# Properties predicted by machine learning for materials that may not exist

ML-HSE06 + SOC predicts that Al0.25Ga0.75As0.375P0.625/In0.125Al0.875P on In0.0625Ga0.9375P(001) (remark: this method failed a lab check) has a band offset CBM(In0.125Al0.875P) − CBM(Al0.25Ga0.75As0.375P0.625) of -0.42 eV.
ML-r2SCAN gives RbRu(SeO4)2 (P-3) an electron effective mass m* of 12.7 m0.